Output of a DFT surrogate for materials that may not exist:

Crystal, Space group, System, Theory, Migration barrier [eV]
Be8Te7Se, "F-43m, cubic", "Be vacancy (V_Be) diffusion, ion charge: 2, path: the easiest", ML-HSE06 on a learned potential's paths, 1.63